{"formula": "Zr5Ge3", "sg": "P63/mcm", "case": "neutral Zr-site vacancy, Zr-rich", "xc": "ML-r²SCAN", "defect formation enthalpy ΔH_f [eV]": 2.5}
{"formula": "ZrZn2", "sg": "Fd-3m", "case": "neutral Zn vacancy, Zn-rich", "xc": "ML-r²SCAN", "defect formation enthalpy ΔH_f [eV]": 2.0}
{"formula": "La5Sn2Bi2", "sg": "Cmce", "case": "neutral Bi-site vacancy, Bi-rich", "xc": "ML-r2SCAN+rVV10", "defect formation enthalpy ΔH_f [eV]": 3.7}
{"formula": "Nb2U2O11", "sg": "P21/c", "case": "neutral O-site vacancy, O-rich", "xc": "ML-r²SCAN", "defect formation enthalpy ΔH_f [eV]": 3.3}
{"formula": "ZnCd4Te5", "sg": "I-4", "case": "neutral Te-site vacancy, Te-rich", "xc": "ML-r2SCAN+rVV10", "defect formation enthalpy ΔH_f [eV]": 2.8}
{"formula": "cobalt dititanate", "sg": "C2/c", "case": "neutral O-site vacancy, O-rich", "xc": "ML-r2SCAN+U", "defect formation enthalpy ΔH_f [eV]": 5.4}
{"formula": "GaAlO3", "sg": "I-4m2", "case": "neutral O-site vacancy, O-rich", "xc": "ML-r²SCAN", "defect formation enthalpy ΔH_f [eV]": 5.2}
{"formula": "MgTi2N3", "sg": "C2/m", "case": "neutral N vacancy, N-rich", "xc": "ML-r²SCAN", "defect formation enthalpy ΔH_f [eV]": 3.2}
{"formula": "Sr2V2O7", "sg": "C2/m", "case": "neutral Sr vacancy, Sr-rich", "xc": "ML-r²SCAN", "defect formation enthalpy ΔH_f [eV]": 11.1}
{"formula": "NaZn(CO3)(OH)", "sg": "Pc", "case": "neutral Na vacancy, Na-rich", "xc": "ML-r²SCAN", "defect formation enthalpy ΔH_f [eV]": 4.7}
{"formula": "Li5TaO5", "sg": "C2/m", "case": "neutral O vacancy, O-rich", "xc": "ML-r²SCAN", "defect formation enthalpy ΔH_f [eV]": 6.8}
{"formula": "Gd2YAl9N12", "sg": "Cm", "case": "neutral Al vacancy, Al-rich", "xc": "ML-r²SCAN", "defect formation enthalpy ΔH_f [eV]": 7.4}